Approximate values from a learned model (not calculations).

Q: What does ML-r2SCAN+rVV10 give for Pt(001) bonded to ZrSi2(001) (C49 type)?
A: The interfacial distance is 1.45 Å.

Q: What does ML-r2SCAN+rVV10 give for NiAl(110) on ZnO(11−20) (wurtzite structure)?
A: The interfacial distance is 1.89 Å.